Machine-learning estimates, not calculations

Within ML-HSE, the S_{N}-Hf_{Si} complex in beta-Si3N4 (No. 176) (remark: shallow levels aren't counted) is found to have a transition level below conduction band (0/-1) of 1.73 eV.

The N_{O}-B_{Y} complex in cubic Y2O3 (No. 206) was studied in ML-predicted HSE (remark: shallow levels aren't counted), where its transition level below conduction band (+5/+4) equals 5.31 eV.

C on Si's site next to Li on Si's site in 4H-SiC (P63mc) was studied in ML-predicted HSE (remark: shallow levels aren't counted), where its transition level below conduction band (-1/-2) equals 1.72 eV.

The Zn_{In}-As_{In} complex in InP was studied in ML-estimated HSE (remark: shallow levels aren't counted), where its transition level below conduction band (+1/0) equals 0.46 eV.

Within ML-estimated HSE, interstitial H next to interstitial Mn in monoclinic HfO2 (P21/c) (remark: shallow levels aren't counted) is found to have a transition level below conduction band (+4/+3) of 3.88 eV.

The Li_{i}-O_{C} complex in cubic diamond (C) was studied in ML-HSE (remark: shallow levels aren't counted), where its transition level below conduction band (+2/+1) equals 5.09 eV.

Within surrogate HSE, the V_{Si}-Li_{Si} complex in Si (remark: shallow levels aren't counted) is found to have a transition level below conduction band (-1/-2) of 0.07 eV.

Within ML-estimated HSE, the Mn_{i}-Se_{N} complex in AlN (remark: shallow levels aren't counted) is found to have a transition level below conduction band (0/-1) of 0.04 eV.

The Na_{i}-F_{i} complex in anatase TiO2 was studied in ML-HSE (remark: shallow levels aren't counted), where its transition level below conduction band (+2/+1) equals 2.95 eV.

The Ta_{Al}-P_{Al} complex in corundum (Al2O3) was studied in ML-predicted HSE (remark: shallow levels aren't counted), where its transition level below conduction band (+4/+2) equals 4.65 eV.

Within estimated HSE, the Ga_{Hf}-Ba_{Hf} complex in monoclinic ZrHfO4 (No. 7) (ordered alloy) (remark: shallow levels aren't counted) is found to have a transition level below conduction band (-1/-3) of 3.54 eV.

Within ML-HSE, the Sc_{Si}-Re_{Si} complex in quartz (SiO2) (No. 154) (remark: shallow levels aren't counted) is found to have a transition level below conduction band (+2/+1) of 6.36 eV.

Within ML-predicted HSE, the Be_{i}-Ge_{Ga} complex in GaN (remark: shallow levels aren't counted) is found to have a transition level below conduction band (+3/+1) of 0.52 eV.

Within ML-predicted HSE, the Y_{Sn}-W_{Sn} complex in rutile SnO2 (remark: shallow levels aren't counted) is found to have a transition level below conduction band (+1/0) of 0.11 eV.

Nb on Zr's site next to P on Zr's site in monoclinic ZrO2 (P21/c) was studied in ML-HSE (remark: shallow levels aren't counted), where its transition level below conduction band (-2/-4) equals 0.2 eV.